These calculated values have been blurred a little, so none is exact.

Checked the approximate DFT (r2SCAN) upper bound to the energy barrier for migration in three dimensions for interstitial Fe diffusion in wurtzite zinc monoxide (doubly positive, unpaired electrons: 4) and got about 0.3 eV.
For a P atom occupying a Si lattice site next to an O monovacancy in zirconium(IV) silicate (#141), the transition level (-/3-) above E_v at the approximate DFT (r2SCAN) level of theory is 4.7 eV.
In this work, the complex binding energy for neutral defects (> 0 is attractive) for C on Si's site next to a vacancy of Si in β-Si3N4 (P63/m) (remark: C_Si–v_Si can rearrange into a lower defect; v_Si can rearrange into a lower defect) at the approximate hybrid DFT (HSE06) level is about 2.8 eV.
The approximate r²SCAN+rVV10 prediction for the work of interfacial separation of trigonal tin diselenide (0001) covered by indium monoselenide (0001) (P-6m2) is about 0.97 J m-2.
Approximate r²SCAN+rVV10 with HSE06 band edges predicts the ΔE_c (LaOBr relative to WS2) for 1L-lanthanum oxybromide/1L-tungsten disulfide to be about 1.3 eV.
Method: approximate r²SCAN+rVV10 with HSE06 band edges; property: ΔE_c (GeTe relative to BeO); structure: rhombohedral germanium telluride (11-20)/hexagonal beryllium oxide (11-20); value: -5.1 eV.
For reference, the approximate HSE06 + spin-orbit coupling ΔE_c (AlAs0.6875Sb0.3125 relative to In0.0625Ga0.9375As0.75Sb0.25) for the interface of In0.0625Ga0.9375As0.75Sb0.25 with AlAsSb (Sb fraction 0.3125), pseudomorphic on In0.375Ga0.625As(001) is 0.54 eV.
According to approximate DFT (r2SCAN), the E_mig for 3D diffusion for V(Ni)-mediated Pt(Ni) diffusion in fluorite-type nickel disilicide (remark: In r2SCAN the search met a form with two or more host atoms on other elements' sites, 3.0 eV under the path's top; The r2SCAN search in 96 sites also met a path whose top is at only about 2.9 eV) equals 3.5 eV.
Q: What is the approximate hybrid DFT (HSE06) site energy w.r.t. the main interface site (substitutional, bulk-like Si) for Te substituting for Ge or Si at the Ge/Si(001) heterointerface (2D concentration of 1.69×10¹⁴ atoms per cm²)? A: about -0.02 eV.
